Estimated by a model fitted to DFT

When Hf(10-10) [P6_3/mmc] with a VB2(10-12) [P6/mmm] overlayer is calculated with ML-r2SCAN+rVV10, the work of separation W_sep is 5.23 J m-2.